{"compound": "orthorhombic rhodium monophosphide", "space_group": "Pnma", "method": "ML-DFT-r2SCAN", "average linear thermal expansivity at T = 300 K [10⁻⁶/K]": 9}
{"compound": "cubic ZnSr2Po3", "space_group": "P213", "method": "ML-r2SCAN, quasi-harmonic to first order", "α_V/3 at 300 K (r2SCAN) [10⁻⁶/K]": 19}
{"compound": "monoclinic Mg6RbSiHSe10", "space_group": "C2", "method": "ML-r2SCAN+rVV10", "average linear thermal expansivity at T = 300 K [10⁻⁶/K]": 14}
{"compound": "monoclinic GeRuTe", "space_group": "P21/c", "method": "ML-r2SCAN, quasi-harmonic to first order", "α_V/3 at 300 K (r2SCAN) [10⁻⁶/K]": 8}
{"compound": "rhombohedral Hf3O", "space_group": "R32", "method": "ML-r2SCAN, quasi-harmonic to first order", "α_V/3 at 300 K (r2SCAN) [10⁻⁶/K]": 7}
{"compound": "monoclinic Sn2Pt2Ba", "space_group": "C2/m", "method": "ML-DFT-r2SCAN", "average linear thermal expansivity at T = 300 K [10⁻⁶/K]": 13}
{"compound": "monoclinic Mg3GdCaAtS4O", "space_group": "P21/m", "method": "ML-DFT-r2SCAN", "average linear thermal expansivity at T = 300 K [10⁻⁶/K]": 14}
{"compound": "tetragonal Be7CuB2", "space_group": "P4mm", "method": "ML-DFT-r2SCAN", "average linear thermal expansivity at T = 300 K [10⁻⁶/K]": 11}
{"compound": "monoclinic calcium iodate", "space_group": "P21/c", "method": "ML-r2SCAN, quasi-harmonic to first order", "α_V/3 at 300 K (r2SCAN) [10⁻⁶/K]": 16}
{"compound": "Ta5B6", "space_group": "Immm", "method": "ML-DFT-r2SCAN", "average linear thermal expansivity at T = 300 K [10⁻⁶/K]": 5}
{"compound": "Ca8HfGe7O24", "space_group": "P1", "method": "ML-DFT-r2SCAN", "average linear thermal expansivity at T = 300 K [10⁻⁶/K]": 8}
{"compound": "hexagonal W3C2", "space_group": "P63/mmc", "method": "ML-r2SCAN, quasi-harmonic to first order", "α_V/3 at 300 K (r2SCAN) [10⁻⁶/K]": 5}